| formula | space group | system | method | remark | result |
|---|---|---|---|---|---|
| bilayer BiAgP₂S₆ | - | - | ML-r2SCAN+rVV10 | this method failed a lab check | work of separation W_sep 0.260 J/m² |
| amorphous Hf55Zr25Co20 oxynitride with 28% N | - | - | ML-r2SCAN+rVV10 | a learned potential made the glass | density ρ 8.16 g/cm3 |
| CsLi2(NH2)3 | Cmcm | - | ML-r2SCAN+rVV10 | - | m_h* 2.32 m0 |
| Sc3 Tc1 | P4/mmm, No. 123 | (1 1 2) surface | ML-r2SCAN | - | surface energy γ 1.27 J/m² |
| Bi1 Cs1 Cu1 F6 | P1, No. 1 | - | ML-r2SCAN+rVV10 | - | ΔE_f -2.46 eV per atom |
| S1 Te2 | Pmn2₁, No. 31 | - | ML-r2SCAN+rVV10 | without LO-TO splitting | highest optical phonon frequency at Γ 298 cm^-1 |
| cubic NaBr(100) on orthorhombic Ag₂GeS₃(110) | - | - | ML-r2SCAN+rVV10 with HSE06 band edges | - | ΔE_v (NaBr relative to Ag₂GeS₃) -1.54 eV |
| Mn1 P4 | I4/m, No. 87 | - | ML-r2SCAN | - | compression modulus 130 GPa |